Output of a DFT surrogate for materials that may not exist:

Within ML-DFT (r2SCAN), a dilute Si dopant in face-centered cubic platinum is found to have an impurity solution energy relative to its pure element of -1.40 eV.
Within ML-r2SCAN+rVV10, non-crystalline (Nb2O5)0.29(TiO2)0.542(WO3)0.168 (remark: a learned potential made the glass) is found to have a density (d) of 4.43 g/cm^3.
Within ML-r2SCAN+U and HSE06, C8H36N4O16P4 (Cm) is found to have a high-frequency dielectric constant of 2.33.
Within ML-r2SCAN+rVV10 with HSE06 band edges, an indium substitutional on cadmium (InCd) in CdMg2Te3 (Cc) (in the growth limit that most favours this defect) (remark: further charges may be stable) is found to have a formation energy for EF in the middle of the band gap of 0.19 eV.
Within ML-r2SCAN+rVV10, cubic ScPt3(100) on a cubic TiC(100) substrate, lattice match 2 (remark: this method failed a lab check) is found to have a work of separation (WoS) of 3.14 J/m^2.
Within ML-DFT (r2SCAN), HfLu2O5 (C2/c) is found to have a static dielectric constant κ of 16.6.
amorphous Si71Ta17Y7Zr5 oxide was studied in ML-r2SCAN with HSE06's shift (remark: a learned potential made the glass; this method failed a lab check), where its estimated Tauc gap equals 5.46 eV.
AgMg(110)/rock salt-structured TaN(110) was studied in ML-r2SCAN+rVV10 (remark: this method failed a lab check), where its interfacial cleavage energy equals 2.57 J/m^2.
Within an ML model of a dielectric-dependent hybrid + spin-orbit coupling, SrTiO3/BaZrO3 on KTaO3(001) (remark: this method failed a lab check) is found to have a conduction-band offset (BaZrO3 minus SrTiO3) of 1.28 eV.
Within ML-DFT (r2SCAN), Y5Sn4 (Cmce) is found to have an estimated bandgap energy of 0.00 eV.
Within ML-DFT (r2SCAN), IO6Ra2Rb (R-3) is found to have an electron effective mass of 0.50 mₑ.
Al(001)/YF3(111) was studied in ML-r2SCAN+rVV10 with HSE06 band edges, where its n-type Schottky barrier equals 3.42 eV.
Au2Ca2Mn3Zn (Cm) was studied in ML-DFT (r2SCAN), where its estimated bandgap energy equals 0.00 eV.
Within ML-r2SCAN+rVV10, a (111)-oriented surface of Ni3Te2 (Cmcm) is found to have an E_vac − EF of 4.54 eV.
Within ML-HSE06 + spin-orbit coupling, an In0.625Al0.375As/Al0.125Ga0.875As0.8125Sb0.1875 heterostructure, coherently strained to (001)-oriented In0.375Al0.625As (remark: this method failed a lab check) is found to have a valence-band offset (In0.625Al0.375As minus Al0.125Ga0.875As0.8125Sb0.1875) of -0.30 eV.
Within ML-DFT (r2SCAN), ordered ZrGe0.125Si0.875 (P2_1/m) is found to have a G-modulus of 98 GPa.
Within ML-r2SCAN+rVV10, Fm-3m NdTe(100) on Pnma TiB(101) (remark: this method failed a lab check) is found to have a work of separation (WoS) of 2.05 J/m^2.
MnTa5W4 (P4/mmm) was studied in ML-DFT (r2SCAN), where its E_f equals -0.07 eV atom⁻¹.
A neutral vacant oxygen site (VO) in O4PRaRb (P2_12_12_1) (O-rich chemical potentials) was studied in ML-DFT (r2SCAN), where its formation energy E_f equals 5.03 eV.
Al3CoMg3Mn2Ni3 (Cmmm) was studied in ML-DFT (r2SCAN), where its E_f equals -0.28 eV atom⁻¹.
fcc Cu(111) on a cubic GaAs(111)B substrate, lattice match 3 was studied in ML-r2SCAN+rVV10 (remark: this method failed a lab check), where its work of separation (WoS) equals 1.94 J/m^2.
NaTl-type LiGa(100) on top of tetragonal GeO2(110) was studied in ML-r2SCAN+rVV10 with HSE06 band edges (remark: this method failed a lab check), where its n-type Schottky barrier equals 0.25 eV.
non-crystalline Zr0.49Al0.34Sr0.17O1.468N0.128 was studied in ML-r2SCAN+rVV10 (remark: a learned potential made the glass), where its density (d) equals 4.56 g/cm^3.
Within ML-r2SCAN on a learned potential's paths, vacancy-mediated iron self-diffusion in Fe10YZr (I4_1md) (path: the easiest) is found to have a migration barrier of 0.78 eV.
Within ML-r2SCAN+rVV10, a (10-1)-oriented surface of BiP2Se2 (C2/m) (from the bulk band edges) is found to have an E_vac − E_VBM of 4.84 eV.
The (201) surface of IrSiSn (P4/nbm) was studied in ML-DFT (r2SCAN), where its E_vac − EF equals 4.67 eV.
Within ML-r2SCAN+rVV10, Ba5PPd (P2_1/m) is found to have a Drude plasma frequency of 1.20 eV.
Be25SrTe26 (P3) was studied in ML-DFT (r2SCAN), where its r2SCAN high-frequency relative permittivity equals 6.77.
Within ML-r2SCAN with HSE06's shift, amorphous Sn54Bi29Si17 oxide (remark: a learned potential made the glass; this method failed a lab check) is found to have an estimated Tauc gap of 3.27 eV.
N4Nd3Si2 (Immm) was studied in ML-DFT (PBEsol), where its E_f equals -1.32 eV atom⁻¹.
InS6Tb3 (Pnnm) was studied in ML-DFT (r2SCAN) (remark: 4f levels left out), where its estimated bandgap energy equals 1.26 eV.
The (10-12) surface of Hf2TaN (P63/mmc) was studied in ML-DFT (r2SCAN), where its E_vac − EF equals 3.75 eV.